Estimated by a model fitted to DFT

We ran ML-r2SCAN+rVV10 on Al(001) on Ga2O3(0001) (corundum structure) (remark: this method failed a lab check: a work of adhesion's change between two substrates) and found that its work of separation is 1.6 J/m².
We ran ML-r2SCAN+rVV10 on FePt(001) (P4/mmm)/IrSi(011) (Pnma) and found that its work of separation is 3.7 J/m².
We ran ML-r2SCAN+rVV10 on YSi(010) (Cmcm)/NbAs(001) (I4₁md) and found that its work of separation is 2.6 J/m².
We ran ML-r2SCAN+rVV10 on Ir₃Si(101) (I4/mcm)/Cr₂O₃(011̄2) (R3̄c) (remark: this method failed a lab check: work of separation) and found that its work of separation is 2.1 J/m².
We ran ML-r2SCAN+rVV10 on YCu₅(101̄0) (P6/mmm)/Cu(111) (Fm3̄m) and found that its work of separation is 2.8 J/m².
We ran ML-r2SCAN+rVV10 on Ni(111) (Fm3̄m)/Fe₂B(001) (I4/mcm) and found that its work of separation is 4.4 J/m².
We ran ML-r2SCAN+rVV10 on YVO₄(110) (I4₁/amd)/Ba₂BiSbO₆(0001) (R3̄) and found that its work of separation is 0.6 J/m².
We ran ML-r2SCAN+rVV10 on PtGe(001) (Pnma)/V₆Si₅(110) (Ibam) and found that its work of separation is 2.8 J/m².
When NdB₃O₆(101̄) (C2/c)/SrZrO₃(010) (Pnma) is calculated with ML-r2SCAN+rVV10, the work of separation is 1.3 J/m².
When Ca₃VN₃(001) (Cmcm)/BeF₂(101̄1) (P3₁21) is calculated with ML-r2SCAN+rVV10, the work of separation is 1.3 J/m².
When TaN(100) (Fm3̄m)/SrTiN₂(001) (P4/nmm) is calculated with ML-r2SCAN+rVV10 (remark: this method failed a lab check: work of separation), the work of separation is 0.9 J/m².
When Sr₃P₂O₈(0001) (R3̄m)/GaS(0001) (P6₃/mmc) is calculated with ML-r2SCAN+rVV10, the work of separation is 0.3 J/m².
We ran ML-r2SCAN+rVV10 on R-3m Bi2Te2Se(0001) on Fm-3m Li2O(111) and found that its work of separation is 0.3 J/m².
When I4/mmm MoSi2(001) on P63/mmc Zr(10-11) is calculated with ML-r2SCAN+rVV10, the work of separation is 4.1 J/m².
We ran ML-r2SCAN+rVV10 on Sc₂O₂S(0001) (P6₃/mmc)/Ba₂ZnN₂(101) (I4/mmm) and found that its work of separation is 0.5 J/m².
We ran ML-r2SCAN+rVV10 on Pm-3m NbRh3(111) on Pa-3 RuTe2(100) (remark: this method failed a lab check: work of separation) and found that its work of separation is 2.3 J/m².